Values estimated by a neural network (not calculations).

formula & space group & system & functional & result \\
\hline
Ca$_2$Cu$_2$SbAs & P$\bar{6}$m2 & (11$\bar{2}$2)-oriented surface & ML-DFT-r2SCAN & E$_{ad}$ of O using r²SCAN -0.99 eV \\
Sc$_8$Ga$_2$Si & C2/m & (20$\bar{1}$)-oriented surface & ML-DFT-r2SCAN & γ$_{surf}$ 1.31 J/m² \\